# Output of a DFT surrogate for materials that may not exist (not calculations)

Calculations on Ru₂Ag₅Ga₂ZnLa (space group P4/nmm) with ML-r2SCAN meta-GGA yield an imaginary part of the dielectric constant due to interband transitions at 1 eV of 34.4.
Calculations on Zn₄Mg₂La (space group I4/mmm) with ML-r2SCAN meta-GGA yield an imaginary part of the dielectric constant due to interband transitions at 1 eV of 49.7.
Calculations on RhBa₄O₂ (space group Cmcm) with ML-r2SCAN+rVV10 yield an imaginary part of the dielectric constant due to interband transitions at 1 eV of 5.46.
Calculations on AlAuIn (space group I4mm) with ML-r2SCAN meta-GGA yield an imaginary part of the dielectric constant due to interband transitions at 1 eV of 31.8.
Calculations on AlGa₂RuMg (space group P4/mmm) with ML-r2SCAN meta-GGA yield an imaginary part of the dielectric constant due to interband transitions at 1 eV of 6.4.
Calculations on NbSb₂ (niobium diantimonide) (space group C2/m) with ML-r2SCAN+rVV10 yield an imaginary part of the dielectric constant due to interband transitions at 1 eV of 17.8.
With ML-r2SCAN meta-GGA, we obtain for GaZnNiLaP (space group P4/nmm) an imaginary part of the dielectric constant due to interband transitions at 1 eV of 25.2.
With ML-r2SCAN meta-GGA, we obtain for Al₂AuAg₅ (space group Imm2) an imaginary part of the dielectric constant due to interband transitions at 1 eV of 30.7.
Calculations on Ni₅Zr₂Sb₃C₄Se₆ (space group R3m) with ML-r2SCAN+rVV10 yield an imaginary part of the dielectric constant due to interband transitions at 1 eV of 15.8.
Calculations on LaRhGa (space group Pnma) with ML-r2SCAN meta-GGA yield an imaginary part of the dielectric constant due to interband transitions at 1 eV of 33.4.
Calculations on Si₄Ni₃As₈ (space group P4̄m2) with ML-r2SCAN meta-GGA yield an imaginary part of the dielectric constant due to interband transitions at 1 eV of 20.5.
With ML-r2SCAN meta-GGA, we obtain for NiYC₄ (space group P6̄m2) an imaginary part of the dielectric constant due to interband transitions at 1 eV of 13.8.
Calculations on Rh₅Ni₂Ga (space group I4/mmm) with ML-r2SCAN meta-GGA yield an imaginary part of the dielectric constant due to interband transitions at 1 eV of 74.
Calculations on Ti2Pt3In4Si2 (space group Cmmm) with ML-r2SCAN meta-GGA yield an imaginary part of the dielectric constant due to interband transitions at 1 eV of 32.8.
Calculations on Sn₈RuBa₂ (space group P4/mmm) with ML-r2SCAN meta-GGA yield an imaginary part of the dielectric constant due to interband transitions at 1 eV of 64.
With ML-r2SCAN+rVV10, we obtain for TiNb5SnTe (space group Pmm2) an imaginary part of the dielectric constant due to interband transitions at 1 eV of 42.4.
With ML-r2SCAN meta-GGA, we obtain for Pt₆Ir₆Co₃Mg₉La (space group Amm2) an imaginary part of the dielectric constant due to interband transitions at 1 eV of 41.3.
Calculations on Cu₄ZnY (space group P6̄m2) with ML-r2SCAN meta-GGA yield an imaginary part of the dielectric constant due to interband transitions at 1 eV of 31.4.
Calculations on Y4MgCuIr3 (space group R3m) with ML-r2SCAN meta-GGA yield an imaginary part of the dielectric constant due to interband transitions at 1 eV of 31.2.
With ML-r2SCAN meta-GGA, we obtain for Rh₄Ga₈La₂Ca₄Sr (space group Pm) an imaginary part of the dielectric constant due to interband transitions at 1 eV of 31.6.
Calculations on Pt₃NiW (space group C2/c) with ML-r2SCAN meta-GGA yield an imaginary part of the dielectric constant due to interband transitions at 1 eV of 50.0.
Calculations on Cd₂Cu₂CoTi₂ (space group I4/mmm) with ML-r2SCAN meta-GGA yield an imaginary part of the dielectric constant due to interband transitions at 1 eV of 35.1.
Calculations on In₂Si₂Pb (space group P4/mbm) with ML-r2SCAN meta-GGA yield an imaginary part of the dielectric constant due to interband transitions at 1 eV of 71.
With ML-r2SCAN meta-GGA, we obtain for La2MgPb8 (space group P4/mmm) an imaginary part of the dielectric constant due to interband transitions at 1 eV of 51.2.